At the ML-r2SCAN+rVV10 with HSE06 band edges level, I4/mmm SnF4(001) on P4/nmm BiOF(001) shows a valence band offset E$_{v}$(SnF$_{4}$) − E$_{v}$(BiOF) of -4.62 eV.
At the ML-DFT-r2SCAN level, the (100) surface of Mn4CuAg3 (P4/mmm) shows a surface energy of 1.39 J/m².
According to ML-r2SCAN+rVV10 with HSE06 band edges, Fm-3m SrF2(111) on Pnnm InS(010) has a valence band offset E$_{v}$(SrF$_{2}$) − E$_{v}$(InS) of -4.42 eV.
At the ML-DFT-HSE06 level, LiGaTiGeO$_{6}$ (P4/nmm) shows a predicted band gap E$_{g}$ of 4.63 eV.
According to ML-r2SCAN+rVV10, Na(110) on V-ended V2AlC(0001) (211 MAX structure) (remark: this method failed a lab check) has an interface separation energy of 1.45 J/m².
According to an ML model of a dielectric-dependent hybrid with spin–orbit coupling, the interface of KTaO$_{3}$ with LaScO$_{3}$, strained to SrTiO$_{3}$ (001) (remark: this method failed a lab check) has a conduction band offset E$_{c}$(LaScO$_{3}$) − E$_{c}$(KTaO$_{3}$) of 2.69 eV.
According to ML-DFT-r2SCAN, the (Sn_Te + Te_Sn) defect complex in Sn(TeO$_{3}$)$_{2}$ (P2$_{1}$/c) (charge: 0) has a defect formation energy E$_{form}$ of a closely spaced antisite pair of 3.21 eV.
At the ML-r2SCAN+U level, RbFe(CO$_{3}$)$_{2}$ (R3) shows a modulus of rigidity (G) of 23.7 GPa.
At the ML-r2SCAN+rVV10 level, the (10-11) surface of La3CuO6F3 (P63/m) shows a valence band maximum below the vacuum level of 5.61 eV.
At the ML-r2SCAN+rVV10 with HSE06 band edges level, R-3m B6O(0001) on P-3m1 CaMg2N2(10-11) shows a valence band offset E$_{v}$(B$_{6}$O) − E$_{v}$(CaMg$_{2}$N$_{2}$) of -1.69 eV.
At the ML-DFT-r2SCAN level, K$_{2}$HgSnSe$_{4}$ (I$\bar{4}$2m) shows a bulk modulus K of 22.7 GPa.
At the ML-HSE06 with spin–orbit coupling level, the interface of Al$_{0.0625}$Ga$_{0.9375}$As$_{0.5625}$Sb$_{0.4375}$ with InAsP (18.75% P), strained to InP (001) (remark: this method failed a lab check) shows a valence band offset E$_{v}$(Al$_{0.0625}$Ga$_{0.9375}$As$_{0.5625}$Sb$_{0.4375}$) − E$_{v}$(InAs$_{0.8125}$P$_{0.1875}$) of 0.28 eV.
At the ML-DFT-r2SCAN level, Y4IrCo3 (P-6) shows an enthalpy of formation of -0.30 eV per atom.
According to ML-DFT-r2SCAN, melt-quenched amorphous (SiO$_{2}$)$_{0.726}$(Al$_{2}$O$_{3}$)$_{0.274}$ (remark: a learned potential made the glass) has a low-frequency dielectric constant of 5.22.
According to ML-r2SCAN with HSE06 band edges, the Si(111)/HfNi$_{2}$Ga interface, with As segregated at the interface (remark: this method failed a lab check) has an electron barrier height of 0.33 eV.
According to ML-GW (G0W0@r2SCAN), Ba$_{3}$Mn$_{3}$SbAs$_{3}$Cl$_{3}$F$_{5}$ (Pm) has a predicted band gap E$_{g}$ of 1.39 eV.